glassy Si29.6Mg9.4O45.8N15.3 by ML-r²SCAN with HSE06's shift (remark: a learned potential made the glass; this method failed a lab check) → estimated Tauc gap 5.58 eV
AgAlTe2(101) (I-42d)/RbLaO2(10-14) (R-3m) stack, fit 2 by ML-r²SCAN+rVV10 with HSE06 band edges → valence band offset of the film with respect to the substrate 0.80 eV
a-Si0.9Ga0.1O1.95/GaN gate stack by ML-r²SCAN with hybrid band edges (remark: a learned potential made the glass; this method failed a lab check) → conduction band discontinuity (insulator minus the semiconductor) 3.47 eV
TiPt3/β-Ga2O3(-201) Schottky contact by ML-DFT (r2SCAN) → interface energy per unit area 0.53 J m⁻²